Calculated results with some random noise added

Within approximate HSE06, Si on Al's site next to a vacancy of Al in α-Al2O3 (remark: Si_Al–v_Al can rearrange into a lower defect; v_Al can rearrange into a lower defect) is found to have a binding energy of the complex formed via Si_Al(+1) + v_Al(-3) → Si_Al–v_Al(-2) of 1.3 eV.

A nearest-neighbor pair of the O vacancy and P at a Si site in HfSiO4 (I41/amd) was studied in approximate HSE06, where its energy released by the reaction P_Si(-1) + v_O(-2) → P_Si–v_O(-3) equals 1.92 eV.

Ge on Si's site next to P on Si's site in β-Si3N4 was studied in approximate HSE06 (remark: Ge_Si–P_Si(-5) has rearranged away from the named sites; some electrons of Ge_Si–P_Si(-5) may be the host's own; Ge_Si–P_Si(-5) may not be converged; some electrons of P_Si(-3) may be the host's own), where its fixed-charge binding energy for Ge_Si(-2) + P_Si(-3) → Ge_Si–P_Si(-5) equals -1.74 eV.

Within approximate HSE06, the B_C-V_C pair in diamond is found to have a complex binding energy for total charge +1 of 3.29 eV.

A nearest-neighbor pair of a Mg_Hf substitution and carbon replacing an oxygen atom in ferroelectric orthorhombic HfO2 was studied in approximate HSE06, where its binding energy (positive if they attract) (C_O(+3) + Mg_Hf(-2) → C_O–Mg_Hf(+1)) equals 2.77 eV.

The nearest-neighbour configuration of the Cl-on-O substitution and N occupying one O site in β-Ga2O3 (C2/m) was studied in approximate HSE06, where its reaction energy gain for Cl_O(+1) + N_O(+1) → Cl_O–N_O(+2) equals -0.78 eV.

Within approximate HSE06, an As atom occupying a Ga site next to N on the As site in zinc-blende GaAs is found to have a reaction energy gain for As_Ga(0) + N_As(0) → As_Ga–N_As(0) of 1.08 eV.

Within approximate HSE06, the first-neighbour pair formed by the Ge-on-Si substitution and substitutional P on the Si site in α-quartz SiO2 is found to have a binding energy (positive if they attract) (Fermi level at the valence band's top) of 0.07 eV.

Within approximate HSE06, a nearest-neighbor pair of silicon substituting for germanium and fluorine at an oxygen site in α-quartz GeO2 (P3121) (remark: F_O–Si_Ge(-1) has rearranged away from the named sites) is found to have an association energy for F_O(-1) + Si_Ge(0) → F_O–Si_Ge(-1) of -0.45 eV.

A complex of Al substituting for Zr and Si at a Hf site in HfZrO4 (Pc) (an ordered alloy) was studied in approximate HSE06, where its binding energy (positive if they attract) (Fermi level at mid-gap) equals 0.64 eV.

Within approximate HSE06, the C_P-P_In pair in ZB InP is found to have a binding energy for C_P(-1) + P_In(+2) → C_P–P_In(+1) of 1.33 eV.

Within approximate HSE06, the N-on-Si substitution adjacent to the Ni interstitial in silicon (remark: the host may rearrange around N_Si–Ni_i(-1)) is found to have a complex binding energy with E_F at the conduction band's bottom of 0.84 eV.